Surrogate-model predictions for materials that may not exist:

ML-r2SCAN+rVV10 with HSE06 band edges run on hexagonal MoSe2(0001)/rhombohedral BaTiF6(11-20) finished: valence band offset (MoSe2 relative to BaTiF6) = 5.2 eV
ML-r2SCAN+rVV10 with HSE06 band edges run on cubic CsPbCl3(110)/cubic SrTiO3(110), coincidence cell 2 finished: valence band offset (CsPbCl3 relative to SrTiO3) = 1.8 eV
ML-r2SCAN+rVV10 with HSE06 band edges run on cubic SrS(100)/tetragonal ZnF2(110) finished: valence band offset (SrS relative to ZnF2) = 4.0 eV
ML-r2SCAN+rVV10 with HSE06 band edges run on cubic LiF(100)/monoclinic GdNbO4(110) (remark: 4f levels left out) finished: valence band offset (LiF relative to GdNbO4) = -3.0 eV
ML-r2SCAN+rVV10 with HSE06 band edges run on C2/c Y2SiO5(10-1) on F-43m CdTe(110) finished: valence band offset (Y2SiO5 relative to CdTe) = -2.8 eV
ML-r2SCAN+rVV10 with HSE06 band edges run on orthorhombic Pb3O4(110)/cubic HfO2(111) finished: valence band offset (Pb3O4 relative to HfO2) = 1.2 eV
ML-r2SCAN+rVV10 with HSE06 band edges run on cubic NaI(110)/cubic Ge(110) finished: valence band offset (NaI relative to Ge) = -2.6 eV
ML-r2SCAN+rVV10 with HSE06 band edges run on cubic SrTe(100)/hexagonal CdSe(11-20), coincidence cell 3 finished: valence band offset (SrTe relative to CdSe) = 0.5 eV